Surrogate-model predictions

{"formula": "Pm-3m YZn(100) on Fm-3m HfO2(111)", "xc": "surrogate r²SCAN+rVV10", "remark": "this method failed a lab check: work of separation", "interfacial work of separation [J/m²]": 1.6}
{"formula": "film of Pd2B(101) on V2GaC(0001)", "xc": "surrogate r²SCAN+rVV10", "interfacial work of separation [J/m²]": 4.7}
{"formula": "Fm-3m PbSe(111) on Pnma Cd2GeAs4(100)", "xc": "surrogate r²SCAN+rVV10", "interfacial work of separation [J/m²]": 0.5}
{"formula": "P6/mmm ScB2(11-20) on Pnma ZrGe(010)", "xc": "surrogate r²SCAN+rVV10", "interfacial work of separation [J/m²]": 3.8}
{"formula": "film of cubic C(100) on NdAlO3(11-20)", "xc": "surrogate r²SCAN+rVV10", "interfacial work of separation [J/m²]": 1.8}
{"formula": "film of AuSn(10-11) on TeO3(10-11)", "xc": "surrogate r²SCAN+rVV10", "remark": "this method failed a lab check: work of separation", "interfacial work of separation [J/m²]": 2.5}
{"formula": "film of SrHg(110) on TlF(001)", "xc": "surrogate r²SCAN+rVV10", "remark": "this method failed a lab check: work of separation", "interfacial work of separation [J/m²]": 1.2}
{"formula": "film of Pt(111) on RuGa2(010)", "xc": "surrogate r²SCAN+rVV10", "remark": "this method failed a lab check: work of separation", "interfacial work of separation [J/m²]": 3.9}
{"formula": "film of Ir2Si(001) on Na(111)", "xc": "surrogate r²SCAN+rVV10", "interfacial work of separation [J/m²]": 1.8}
{"formula": "R-3c Al2O3(11-23) on P4/mmm Ca3BN3(110)", "xc": "surrogate r²SCAN+rVV10", "interfacial work of separation [J/m²]": 1.9}
{"formula": "film of SrGa4(101) on Fe3O4(110)", "xc": "surrogate r²SCAN+rVV10", "interfacial work of separation [J/m²]": 1.4}
{"formula": "film of ErMg(110) on CuAlS2(101)", "xc": "surrogate r²SCAN+rVV10", "remark": "this method failed a lab check: work of separation", "interfacial work of separation [J/m²]": 2.1}
{"formula": "film of Ta2B(001) on VB2(10-12)", "xc": "surrogate r²SCAN+rVV10", "interfacial work of separation [J/m²]": 5.8}
{"formula": "P4/mmm TaRu(101) on Pnma Cr3C(010)", "xc": "surrogate r²SCAN+rVV10", "interfacial work of separation [J/m²]": 5.5}
{"formula": "Im-3m Ta(110) on R-3m CuCrO2(1-102)", "xc": "surrogate r²SCAN+rVV10", "remark": "this method failed a lab check: work of separation", "interfacial work of separation [J/m²]": 3}
{"formula": "film of TaN(10-10) [P-6m2] on cubic GeTe(100)", "xc": "surrogate r²SCAN+rVV10", "remark": "this method failed a lab check: work of separation", "interfacial work of separation [J/m²]": 1}
{"formula": "film of YCu5(10-10) on Ni3B(001)", "xc": "surrogate r²SCAN+rVV10", "interfacial work of separation [J/m²]": 3.9}
{"formula": "film of La2BiO2(103) on Ta(110)", "xc": "surrogate r²SCAN+rVV10", "interfacial work of separation [J/m²]": 2.2}
{"formula": "film of RhSi(110) on InGaO3(10-12)", "xc": "surrogate r²SCAN+rVV10", "remark": "this method failed a lab check: work of separation", "interfacial work of separation [J/m²]": 2}
{"formula": "Fm-3m Al(111) on P63/mmc Zr2N2S(0001)", "xc": "surrogate r²SCAN+rVV10", "remark": "this method failed a lab check: work of separation", "interfacial work of separation [J/m²]": 1.3}
{"formula": "film of Ca3SiO(100) on BP(110)", "xc": "surrogate r²SCAN+rVV10", "interfacial work of separation [J/m²]": 1.3}
{"formula": "film of CdAs2O6(10-10) on BaHI(001)", "xc": "surrogate r²SCAN+rVV10", "interfacial work of separation [J/m²]": 0.5}
{"formula": "P2/c InNbO4(010) on I4/mmm Ba2HfS4(001)", "xc": "surrogate r²SCAN+rVV10", "interfacial work of separation [J/m²]": 1.3}
{"formula": "Ni(001)/TaN-terminated TaN(10−11) (tungsten carbide type) interface", "xc": "surrogate r²SCAN+rVV10", "remark": "this method has passed no lab check, and failed one on pairs that react", "interfacial work of separation [J/m²]": 4.1}
{"formula": "P-3m1 SnS2(0001) on Cmcm BaPdS2(110)", "xc": "surrogate r²SCAN+rVV10", "interfacial work of separation [J/m²]": 0.4}
{"formula": "film of Ru(0001) on Ba2MgWO6(111)", "xc": "surrogate r²SCAN+rVV10", "remark": "this method failed a lab check: work of separation", "interfacial work of separation [J/m²]": 0.9}
{"formula": "Ibam V6Si5(010) on Pnma Ca2Ge(001)", "xc": "surrogate r²SCAN+rVV10", "remark": "this method failed a lab check: work of separation", "interfacial work of separation [J/m²]": 2.1}
{"formula": "film of PdGe(111) on KLaO2(0001)", "xc": "surrogate r²SCAN+rVV10", "remark": "this method failed a lab check: work of separation", "interfacial work of separation [J/m²]": 0.5}
{"formula": "film of Er2O2Se(0001) on Y3TaO7(110)", "xc": "surrogate r²SCAN+rVV10", "interfacial work of separation [J/m²]": 2.2}
{"formula": "film of ScGe(001) on CoPt(100)", "xc": "surrogate r²SCAN+rVV10", "interfacial work of separation [J/m²]": 3.8}
{"formula": "film of Pt(100) on Hf(0001)", "xc": "surrogate r²SCAN+rVV10", "interfacial work of separation [J/m²]": 7}
{"formula": "film of CoSi2(111) on Co2Si(001)", "xc": "surrogate r²SCAN+rVV10", "interfacial work of separation [J/m²]": 3.5}